Surrogate-model predictions

cubic HoRh(110)/cubic Bi2Ru2O7(110) interface | estimated r2SCAN+rVV10 | work of separation: 3.7 J/m²
P-3m1 La2O2Se(0001) on I4/mmm Sr4P2O(001) | estimated r2SCAN+rVV10 | work of separation: 0.7 J/m²